# Neural-network predictions for possibly hypothetical materials (not calculations)

2L-HfNF by ML-r²SCAN+rVV10 (remark: this method failed a lab check) -> reversible work of separation per unit interface area 0.400 J/m^2
2L-GeSeTe by ML-r²SCAN+rVV10 (remark: this method failed a lab check) -> reversible work of separation per unit interface area 0.286 J/m^2
2L-Mn2SbTe2 by ML-r²SCAN+rVV10 (remark: this method failed a lab check) -> reversible work of separation per unit interface area 0.441 J/m^2
bilayer PbCl4 by ML-r²SCAN+rVV10 (remark: this method failed a lab check) -> reversible work of separation per unit interface area 0.208 J/m^2
2L-TaNiTe5 by ML-r²SCAN+rVV10 (remark: this method failed a lab check) -> reversible work of separation per unit interface area 0.347 J/m^2
2L-CrAsS4 by ML-r²SCAN+rVV10 (remark: this method failed a lab check) -> reversible work of separation per unit interface area 0.263 J/m^2
2L-Cu3Se2O6F2 by ML-r²SCAN+rVV10 (remark: this method failed a lab check) -> reversible work of separation per unit interface area 0.377 J/m^2
bilayer GeF4 by ML-r²SCAN+rVV10 (remark: this method failed a lab check) -> reversible work of separation per unit interface area 0.318 J/m^2
2L-InBr3 by ML-r²SCAN+rVV10 (remark: this method failed a lab check) -> reversible work of separation per unit interface area 0.176 J/m^2
2L-HfS2 by ML-r²SCAN+rVV10 (remark: this method failed a lab check) -> reversible work of separation per unit interface area 0.273 J/m^2
2L-Li3S4 by ML-r²SCAN+rVV10 (remark: this method failed a lab check) -> reversible work of separation per unit interface area 0.293 J/m^2
2L-TaMg2Te3 by ML-r²SCAN+rVV10 (remark: this method failed a lab check) -> reversible work of separation per unit interface area 0.320 J/m^2
2L-Zr5P2Te4 by ML-r²SCAN+rVV10 (remark: this method failed a lab check) -> reversible work of separation per unit interface area 0.381 J/m^2
2L-TaIrTe4 by ML-r²SCAN+rVV10 (remark: this method failed a lab check) -> reversible work of separation per unit interface area 0.353 J/m^2
2L-Bi2TeS2 by ML-r²SCAN+rVV10 (remark: this method failed a lab check) -> reversible work of separation per unit interface area 0.278 J/m^2
2L-BaCNTeCl(H2O) by ML-r²SCAN+rVV10 (remark: this method failed a lab check) -> reversible work of separation per unit interface area 0.474 J/m^2